Task: estimate the ML-r²SCAN result for amorphous Hf<sub>0.86</sub>Mg<sub>0.14</sub>O<sub>1.86</sub> (remark: a learned potential made the glass).
Answer: static dielectric constant 18.5

Q: What does ML-r2SCAN+rVV10 give for Ge<sub>2</sub>LaNaO<sub>12</sub>Te<sub>2</sub> (P312)?
A: The G-modulus is 55 GPa.

Q: What does an ML model of a dielectric-dependent hybrid+SOC give for β-AlIn0.25Ga0.75O3/β-Al1.5In0.5O3 on β-AlGaO3(−201) (remark: this method failed a lab check)?
A: The conduction band offset of β-Al<sub>1.5</sub>In<sub>0.5</sub>O<sub>3</sub> with respect to β-AlIn<sub>0.25</sub>Ga<sub>0.75</sub>O<sub>3</sub> is 0.33 eV.

Q: What does ML-r2SCAN+rVV10 give for CrCl<sub>3</sub>(0001) (R-3)/Ba<sub>4</sub>Ta<sub>2</sub>O<sub>9</sub>(0001) (P6<sub>3</sub>/m) (remark: this method failed a lab check)?
A: The work of separation is 0.26 J m⁻².

Task: estimate the ML-r²SCAN result for amorphous Ca59Cu15Zr12Hf14 (remark: a learned potential made the glass).
Answer: density 3.37 g/cc

Task: estimate the ML-r²SCAN result for amorphous Hf<sub>0.48</sub>Y<sub>0.27</sub>Zr<sub>0.25</sub>O<sub>1.865</sub> (remark: a learned potential made the glass).
Answer: static dielectric constant 20.6

Task: estimate the ML-r2SCAN+rVV10 result for ordered CdSe<sub>0.5</sub>S<sub>0.5</sub> (P-4m2).
Answer: effective mass of holes 0.76 m₀

Task: estimate the ML-r2SCAN+rVV10 result for the (001) surface of Ca2SnS3 (C2/m).
Answer: surface energy 0.53 J m⁻²

Task: estimate the ML-r²SCAN result for a (10-10)-oriented GeNb<sub>6</sub>OSi surface (P-3m1).
Answer: surface energy 2.17 J m⁻²

Q: What does ML-r²SCAN give for a (010)-oriented H<sub>3</sub>K<sub>2</sub>MoO<sub>8</sub>P surface (P2<sub>1</sub>/c)?
A: The VBM depth below vacuum is 6.03 eV.

Task: estimate the ML-r2SCAN+rVV10 with HSE06 band edges result for monolayer HfSe2 on IrTe2 (remark: this method failed a lab check).
Answer: n-SBH 0.30 eV

Task: estimate the ML-r2SCAN+rVV10 result for amorphous In92Ta8 oxide (remark: a learned potential made the glass).
Answer: formation energy per atom -1.92 eV atom⁻¹